A fitted model's guesses for known or invented materials

We ran ML-r²SCAN+U and HSE06 on Ba2ScNbO6 in R-3m, no. 166 and found that its clamped-ion dielectric permittivity ε(∞) is 4.36. We ran ML-r²SCANh on Ti2OsO6 in Pnma, no. 62 and found that its low-frequency dielectric constant is 63.2.